Estimates for ideal, clean interfaces

compound & theory & remark & ideal work of separation [J/m2] \\
\hline
Pm-3m CoGa(110) on I4/mmm Th2N2Te(101) & estimated r²SCAN+rVV10 & this method failed a lab check: work of separation & 1.2 \\
hexagonal NbAu2(11-20)/hexagonal Mo2GaC(0001) interface & estimated r²SCAN+rVV10 & - & 4.89 \\
cubic AlP(110)/orthorhombic CaNb2O6(010) interface & estimated r²SCAN+rVV10 & - & 1.36 \\
tetragonal Ta5Si3(110)/hexagonal CdSe(11-20) interface & estimated r²SCAN+rVV10 & this method failed a lab check: work of separation & 2.18 \\
tetragonal Mn2Au(110)/rhombohedral KLaO2(0001) interface & estimated r²SCAN+rVV10 & this method failed a lab check: work of separation & 0.3 \\
Pm-3m LuMg(100) on P6/mmm HfB2(11-20) & estimated r²SCAN+rVV10 & - & 3.89 \\
cubic SrHg(111)/rhombohedral PdCoO2(01-12) interface & estimated r²SCAN+rVV10 & - & 2.09 \\
P4/mmm TaRu(101) on Pnma Cr3C(010) & estimated r²SCAN+rVV10 & - & 5.48 \\
I41/amd Mo2N(001) on Pm-3m RbAu(110) & estimated r²SCAN+rVV10 & this method failed a lab check: work of separation & 1.22 \\
cubic ScPd3(110)/hexagonal NbN(10-11) interface & estimated r²SCAN+rVV10 & - & 3.71 \\
Pd(001) in contact with MnP-type PdSi(111) & estimated r²SCAN+rVV10 & this method has passed no lab check, and failed one on pairs that react & 4.05 \\
cubic Cu(110)/trigonal Mg3Nb6O11(11-20) interface & estimated r²SCAN+rVV10 & this method failed a lab check: work of separation & 1.53 \\
tetragonal RuO2(100)/rhombohedral Sb(0001) interface & estimated r²SCAN+rVV10 & - & 0.62 \\
orthorhombic Pd3S(001)/tetragonal NbPd3(101) interface & estimated r²SCAN+rVV10 & - & 4.61 \\
hexagonal Os(0001)/orthorhombic Ag2SO4(111) interface & estimated r²SCAN+rVV10 & this method failed a lab check: work of separation & 1.52 \\
cubic CdS(100)/monoclinic TiS3(001) interface & estimated r²SCAN+rVV10 & - & 0.28 \\
Pnma Ni3B(010) on Fm-3m TaN(100) & estimated r²SCAN+rVV10 & - & 3.87 \\
R-3m Y2C(10-14) on Pm-3m NdCd(110) & estimated r²SCAN+rVV10 & - & 1.71 \\
P21/c SrBiO3(10-1) on Pna21 BiInO3(010) & estimated r²SCAN+rVV10 & - & 1.95 \\
P21/m TaS3(10-2) on I4/mmm Pt2Si(101) & estimated r²SCAN+rVV10 & - & 0.76 \\
cubic TbMg(110)/hexagonal Hf(10-10) interface & estimated r²SCAN+rVV10 & - & 2.42 \\
cubic NiSi2(110)/cubic SnTe(110) interface & estimated r²SCAN+rVV10 & this method failed a lab check: work of separation & 0.84 \\
cubic RhSi(110)/hexagonal InGaO3(10-12) interface & estimated r²SCAN+rVV10 & this method failed a lab check: work of separation & 2.04 \\
TiAl(101) on ZnO(11−20) (wurtzite structure) & estimated r²SCAN+rVV10 & this method failed a lab check: a work of adhesion's change between two substrates & 2.64 \\
P-6m2 ZrTe(10-10) on P4/nmm CaHCl(001) & estimated r²SCAN+rVV10 & this method failed a lab check: work of separation & 0.36 \\
cubic Rh(111)/orthorhombic Pd2B(110) interface & estimated r²SCAN+rVV10 & - & 3.44 \\
cubic Nb3Ge(110)/hexagonal ZrB2(10-11) interface & estimated r²SCAN+rVV10 & - & 4.09 \\
hexagonal Tm(10-11)/orthorhombic Cu3Al(021) interface & estimated r²SCAN+rVV10 & - & 3.05 \\
cubic TaIr3(111)/cubic DyH2(111) interface & estimated r²SCAN+rVV10 & - & 3.16 \\
tetragonal Mn2Au(001)/monoclinic Ni5Ge3(100) interface & estimated r²SCAN+rVV10 & - & 3.59 \\
Fm-3m Ca(110) on Fm-3m LiBr(100) & estimated r²SCAN+rVV10 & this method failed a lab check: work of separation & 0.37 \\
P63/mmc Sr(10-10) on Fm-3m RbI(100) & estimated r²SCAN+rVV10 & this method failed a lab check: work of separation & 0.23 \\